Compound; Symmetry; System; Method; Remark; Result
Ca2Bi2O2Se3; C2/m, no. 12; -; ML-DD-RSH-CAM with spin-orbit coupling; -; predicted band gap 1.3 eV
Er2Nb3V9S15O18; C2/c, no. 15; neutral S vacancy defect, S-rich conditions; ML-r²SCANh; -; defect formation energy 0.8 eV
NaW2O5(AsO4); P2_12_12_1, no. 19; Tm substituting for Na, optimal growth conditions for forming the defect; ML-r²SCAN with HSE06 band edges; further charges may be stable; formation energy with Fermi level in mid gap -0.8 eV
Si2AsP3H6N2O14; P3, no. 143; T = 300 K; ML-r2SCAN; -; isotopically pure lattice thermal conductivity 3 W/(m K)
ScAs3Rh4; R-3m, no. 166; -; ML-r2SCAN; -; shear modulus 44 GPa
Sr3Sn2O7; Cmcm; -; ML-r²SCAN+rVV10; -; bulk modulus 141 GPa
MgSe2O7; P-1, no. 2; neutral O vacancy defect, O-rich conditions; ML-r2SCAN; -; defect formation energy 0.9 eV
GdAuZn2; Cmcm, no. 63; -; ML-r2SCAN; -; bulk modulus 90 GPa
Fe51B34C15 glass (at.%); -; -; ML-r2SCAN; a learned potential made the glass; density 6.6 g/cm³
NdNiTa; Pm; -; ML-r2SCAN; -; energy of formation -0.1 eV per atom
ordered W0.75Mo2.25Ge; Cmmm, no. 65; -; ML-r2SCAN; -; predicted band gap 0.0 eV
C6Li8Na2N4O6Se; P-1; -; ML-r²SCAN+rVV10; -; energy of formation -1.2 eV per atom